Surrogate-model predictions

At the estimated r2SCAN+rVV10 level, the NiAs(10-11) (P63/mmc)/Zr5Te6(10-11) (P-3m1) interface shows a work per unit area to separate the interface into two free surfaces of 1.3 J/m².
At the estimated r2SCAN+rVV10 level, the TaAs(001) (I41md)/NiSb(10-10) (P63/mmc) interface shows a work per unit area to separate the interface into two free surfaces of 2.6 J/m².
According to estimated r2SCAN+rVV10, P4/mmm MnGa(001) on Fm-3m Ag(100) has a work per unit area to separate the interface into two free surfaces of 2.6 J/m².
According to estimated r2SCAN+rVV10, the Pt2Ge(10-10) (P-62m)/InOF(011) (Fddd) interface (remark: this method failed a lab check: work of separation) has a work per unit area to separate the interface into two free surfaces of 1.2 J/m².
At the estimated r2SCAN+rVV10 level, the Re(0001)/ReB2(11−20) interface (remark: this method has passed no lab check, and failed one on pairs that react) shows a reversible work per unit area to separate the interface into two free surfaces of 5.5 J/m².
At the estimated r2SCAN+rVV10 level, the VB2(10-11) (P6/mmm)/Pd(100) (Fm-3m) interface shows a work per unit area to separate the interface into two free surfaces of 4.1 J/m².
According to estimated r2SCAN+rVV10, the WN(10-12) (P-6m2)/Cr3C2(100) (Pnma) interface has a work per unit area to separate the interface into two free surfaces of 6.3 J/m².
At the estimated r2SCAN+rVV10 level, the Ir3Si4(100) (Pnma)/TaMoN(001) (P4/nmm) interface shows a work per unit area to separate the interface into two free surfaces of 2 J/m².
According to estimated r2SCAN+rVV10, the Be(0001)/Si-terminated RuSi(111) interface (remark: this method has passed no lab check, and failed one on pairs that react) has a reversible work per unit area to separate the interface into two free surfaces of 2.7 J/m².
According to estimated r2SCAN+rVV10, the Sc3InN(100) (Pm-3m)/Li2AgSb(100) (F-43m) interface (remark: this method failed a lab check: work of separation) has a work per unit area to separate the interface into two free surfaces of 1.9 J/m².
At the estimated r2SCAN+rVV10 level, the Ag(111)/C-terminated Ti3AlC(111) interface (remark: this method has passed no lab check, and failed one on pairs that react) shows a reversible work per unit area to separate the interface into two free surfaces of 2.3 J/m².
According to estimated r2SCAN+rVV10, the Cu3VS4(110) (P-43m)/YAlO3(100) (Pnma) interface has a work per unit area to separate the interface into two free surfaces of 1.1 J/m².
According to estimated r2SCAN+rVV10, the Sc2C(0001) (P-3m1)/AlAsO4(0001) (P3121) interface (remark: this method failed a lab check: work of separation) has a work per unit area to separate the interface into two free surfaces of 4.3 J/m².
According to estimated r2SCAN+rVV10, the Sr2Ru3O10(100) (C2/m)/TaO2(101) (P42/mnm) interface has a work per unit area to separate the interface into two free surfaces of 3.3 J/m².
At the estimated r2SCAN+rVV10 level, the InTe(100) (Fm-3m)/SrTl(100) (Pm-3m) interface shows a work per unit area to separate the interface into two free surfaces of 1.6 J/m².
At the estimated r2SCAN+rVV10 level, Fm-3m HoS(100) on C2/m As2Te3(001) (remark: this method failed a lab check: work of separation) shows a work per unit area to separate the interface into two free surfaces of 0.9 J/m².
According to estimated r2SCAN+rVV10, the Ho(0001) (P63/mmc)/AcH2(111) (Fm-3m) interface has a work per unit area to separate the interface into two free surfaces of 1.7 J/m².
According to estimated r2SCAN+rVV10, the YZn(110) (Pm-3m)/Zn2PN3(100) (Cmc21) interface (remark: this method failed a lab check: work of separation) has a work per unit area to separate the interface into two free surfaces of 1.9 J/m².
At the estimated r2SCAN+rVV10 level, I4/mcm CoSn2(100) on Pnma BaCu2Se2(100) (remark: this method failed a lab check: work of separation) shows a work per unit area to separate the interface into two free surfaces of 1.4 J/m².
According to estimated r2SCAN+rVV10, the TaMoN(001) (P4/nmm)/Ni(111) (Fm-3m) interface has a work per unit area to separate the interface into two free surfaces of 2.6 J/m².
According to estimated r2SCAN+rVV10, the FePt(101) (P4/mmm)/Mg3Sb2(10-11) (P-3m1) interface (remark: this method failed a lab check: work of separation) has a work per unit area to separate the interface into two free surfaces of 1.7 J/m².
According to estimated r2SCAN+rVV10, the TiB2(10-12) (P6/mmm)/TiS2(0001) (P-3m1) interface (remark: this method failed a lab check: work of separation) has a work per unit area to separate the interface into two free surfaces of 2 J/m².
At the estimated r2SCAN+rVV10 level, the FeNi3(110) (Pm-3m)/Ni(111) (Fm-3m) interface shows a work per unit area to separate the interface into two free surfaces of 4 J/m².
According to estimated r2SCAN+rVV10, the Ta2C(01-11) (P-3m1)/Al(111) (Fm-3m) interface has a work per unit area to separate the interface into two free surfaces of 3 J/m².
At the estimated r2SCAN+rVV10 level, the LaRh2(100) (Fd-3m)/PtGe(001) (Pnma) interface shows a work per unit area to separate the interface into two free surfaces of 3 J/m².
At the estimated r2SCAN+rVV10 level, the Pt(111) (Fm-3m)/W(110) (Im-3m) interface shows a work per unit area to separate the interface into two free surfaces of 5.7 J/m².
According to estimated r2SCAN+rVV10, the ZrNi3(0001) (P63/mmc)/Cu2O(111) (Pn-3m) interface (remark: this method failed a lab check: work of separation) has a work per unit area to separate the interface into two free surfaces of 2.7 J/m².
According to estimated r2SCAN+rVV10, the BaSnO3(100) (Pm-3m)/KYS2(0001) (R-3m) interface has a work per unit area to separate the interface into two free surfaces of 0.7 J/m².
According to estimated r2SCAN+rVV10, the Ho(10-11) (P63/mmc)/Sr4P2O(001) (I4/mmm) interface (remark: this method failed a lab check: work of separation) has a work per unit area to separate the interface into two free surfaces of 1.2 J/m².
At the estimated r2SCAN+rVV10 level, the VTc(110) (Pm-3m)/PdAs2(110) (Pa-3) interface shows a work per unit area to separate the interface into two free surfaces of 3.5 J/m².
According to estimated r2SCAN+rVV10, Pm-3m NdHg(111) on Pnma Sr2Ge(100) (remark: this method failed a lab check: work of separation) has a work per unit area to separate the interface into two free surfaces of 1.3 J/m².
According to estimated r2SCAN+rVV10, Fm-3m TiN(100) on P42/ncm AuI(001) (remark: this method failed a lab check: work of separation) has a work per unit area to separate the interface into two free surfaces of 0.5 J/m².